ML-PBEsol + SOC gives ordered Nb₀.₅Ta₀.₅N [R-3m] an electron-phonon resistivity at 300 K of 17.2 micro-ohm cm.